Estimated by a model fitted to DFT

With estimated r2SCAN+rVV10, we obtain for the P6₃mc Ru₇B₃(10-10)/Cmcm TiSi₂(010) interface an ideal work of separation of 4.8 J m-2.

With estimated r2SCAN+rVV10, we obtain for the P-6m2 ZrTe(10-10)/I4₁/a BaMoO₄(112) interface (remark: this method failed a lab check: work of separation) an ideal work of separation of 0.5 J m-2.

Calculations on the Fm-3m Pb(111)/Pm-3m Cu₃Au(111) interface with estimated r2SCAN+rVV10 yield an ideal work of separation of 1.8 J m-2.

Calculations on the Im-3m V(111)/P-6m2 MoP(0001) interface with estimated r2SCAN+rVV10 yield an ideal work of separation of 5.2 J m-2.

With estimated r2SCAN+rVV10, we obtain for the F-43m GaN(100)/P4/nmm BaHCl(001) interface an ideal work of separation of 1.4 J m-2.

With estimated r2SCAN+rVV10, we obtain for the P6/mmm TaB₂(0001)/F-43m GaAs(111)A interface (remark: this method failed a lab check: work of separation) an ideal work of separation of 2.9 J m-2.

With estimated r2SCAN+rVV10, we obtain for Fm-3m Ag(110) on F-43m AlAs(111)B (remark: this method failed a lab check: work of separation) an ideal work of separation of 1.6 J m-2.

Calculations on the Pm-3m TiTc(110)/P6₃/mmc CuS(0001) interface with estimated r2SCAN+rVV10 yield an ideal work of separation of 4 J m-2.

Calculations on the Pm-3m TiRu(110)/P6₃mc CdSe(0001)A interface with estimated r2SCAN+rVV10 (remark: this method failed a lab check: work of separation) yield an ideal work of separation of 1.9 J m-2.

Calculations on I4/mmm Y2BiO2(001) on R-3m MgAl2Se4(0001) with estimated r2SCAN+rVV10 (remark: this method failed a lab check: work of separation) yield an ideal work of separation of 0.9 J m-2.

Calculations on the Fm-3m PtSn₂(110)/P6₃/mmc Pm(0001) interface with estimated r2SCAN+rVV10 yield an ideal work of separation of 2.6 J m-2.

With estimated r2SCAN+rVV10, we obtain for the F-43m ZnSe(110)/F-43m NbFeSb(110) interface an ideal work of separation of 1.9 J m-2.